Rough figures, taken from calculations and perturbed at random.

In approximate DFT-r2SCAN, the (2-/3-) defect level above the top of the valence band associated with the F–Li complex (F(i)–Li(Ga)) in hexagonal GaN (remark: Li_Ga–F_i can rearrange into a lower defect) is about 1.77 eV.
With approximate r²SCAN+rVV10, the separation work for Fm-3m ScN(100) on P-4m2 AlInP2(112) [zincblende (110)] is 0.7 J/m2.
For the β-(Al0.75Ga0.25)2O3/β-Al1.25In0.25Ga0.5O3 heterojunction grown on β-Al1.25In0.25Ga0.5O3(001), approximate dielectric-dependent hybrid + spin-orbit coupling gives the conduction band offset ΔEc (positive if lower in the first layer) as about -0.5 eV.
Using approximate DFT-HSE06, we find that the pairing energy for Sc(Hf)^1- + Ti(Hf)^0 -> (Sc(Hf)-Ti(Hf))^1- (positive if bound) for the Ti–Sc complex (Ti(Hf)–Sc(Hf)) in HfZrO4 (No. 7, an ordered alloy) is about -0.32 eV.
Approximate DFT-r2SCAN predicts the lowest energy found at a separation of 5.67 Å relative to the nearest-neighbor pair (charge state 0) for the Si–Se complex (Si(As)–Se(As)) in ZB GaAs to be 0.18 eV.
Note that the approximate r²SCAN with HSE06 band edges hole barrier height for the interface between MnZr and a-ZrO2 (remark: a learned potential made the glass; doubtful) is about 3.69 eV.
System: a bilayer with molybdenum diselenide on top of germanium selenide (remark: this method failed a lab check: barrier for holes); functional: approximate r²SCAN+rVV10 with HSE06 band edges; valence band offset ΔEv (positive if lower in the top layer): 0.35 eV.
Using approximate r²SCAN+rVV10 with HSE06 band edges, we find that the conduction band offset ΔEc (positive if lower in the bottom layer) for a bilayer with phosphorene on top of platinum diselenide is about 0.26 eV.
The upper bound on the migration barrier in the (0 0 1) plane obtained with approximate DFT-r2SCAN for diffusion of interstitial Fe in ordered crystalline InGaZnO4 (No. 10, +2 charge state, unpaired electrons: 4) is 0.49 eV.
According to approximate HSE06 + spin-orbit coupling, the valence band offset ΔEv (positive if lower in the second layer) for the ZnCdS (Zn fraction 0.125)/ZnSeTe (Te fraction 0.3125) heterojunction grown on CdS(001) equals about -0.8 eV.
The approximate r²SCAN+rVV10 with HSE06 band edges prediction for the electron barrier height of the β-MoTe2(001)/monoclinic Cu2SiS3(010) interface (remark: this method failed a lab check: a barrier's change between two metals on one substrate) is about 1.5 eV.
For the ZnMgSe (Zn fraction 0.8125)/cadmium sulfide heterojunction grown on GaAs(001), approximate HSE06 + spin-orbit coupling gives the conduction band offset ΔEc (positive if lower in the first layer) as about -0.8 eV.
As for interstitial F at the In0.5Al0.5As/InP(001) interface (1.43×10¹⁴ per cm²), the ΔE_seg (In0.5Al0.5As bulk → interface) with approximate DFT-r2SCAN comes out at about 0.1 eV.
Checked the approximate HSE06 + spin-orbit coupling conduction band offset ΔEc (positive if lower in the first layer) for the gallium arsenide/AlGaAs (Al fraction 0.1875) heterojunction grown on GaAs0.875P0.125(110) and got about 0.1 eV.
The approximate DFT-HSE06 result for the pairing energy for neutral pair from neutral constituents (positive if bound) of interstitial F next to interstitial F in α-quartz SiO2 (P3221) (remark: the host may rearrange around F_i–F_i(0); F_i can rearrange into a lower defect) is about 2.48 eV.
